The following values are all machine-learning estimates of the named functional's results, rather than calculations or measurements. Some random noise has been added.

Method: ML-estimated DFT-HSE06; property: pair binding energy (energy cost of separating the pair) for neutral pair from neutral constituents; structure: the La–C complex (La_Ga–C_Ga) in GaN; value: 1.4 eV.
The E_b (positive means attraction) for neutral defects that ML-estimated DFT-HSE06 assigns to Pd_{C}–Cr_{C} in cubic diamond (carbon) is 2.2 eV.
ML-estimated DFT-HSE06 puts the binding energy (positive if they attract) (between neutral defects) for the Ti_Ga–S_As center in CuAu-type In0.5Ga0.5As (alloy in an ordered configuration) at 0.93 eV.
For Se on the O site next to Cu on the Hf site in o-hafnium(IV) oxide (Pca2₁), ML-estimated DFT-HSE06 gives the binding energy (positive if they attract) (between neutral defects) as 2.32 eV.
[ML-estimated DFT-HSE06] The binding energy Eb for neutral pair from neutral constituents (> 0 is attractive) for a boron dopant on a cerium site adjacent to a carbon dopant on an oxygen site in ceria (cerium(IV) oxide) (Fm-3m) is about 4.0 eV.
The value we adopt for the ML-estimated DFT-HSE06 E_bind (neutral pair from neutral constituents, positive means attraction) of Mo on Si's site next to interstitial vanadium in 3C-SiC (F-43m) is 2.8 eV.
Turning to interstitial zinc neighboring copper-site silver in red copper oxide (Cu2O) (Pn-3m, no. 224), the ML-estimated DFT-HSE06 binding energy (positive if they attract) (between neutral defects) amounts to 0.78 eV.
Result for a Cl–H defect pair (Cl_O–H_O) in rock-salt magnesium oxide, ML-estimated DFT-HSE06 level, Eb for neutral pair from neutral constituents (positive if bound): 2.8 eV.
In this work, the pairing energy (isolated neutral defects minus neutral pair, positive if bound) for one Ru atom adsorbed on the sheet in the first coordination shell of the Zn-on-W substitution in 1L WS2 at the ML-estimated DFT-HSE06 level is 3.90 eV.
Here the E$_{b}$ for neutral pair from neutral constituents (isolated defects minus complex) for Bi on O's site next to interstitial Mn in wurtzite ZnO (P63mc) is given by ML-estimated DFT-HSE06 as 2.0 eV.
For a vacancy of O next to interstitial Mn in bixbyite In2O3 (Ia-3), the binding energy (positive if they attract) (between neutral defects) at the ML-estimated DFT-HSE06 level of theory is 0.2 eV.
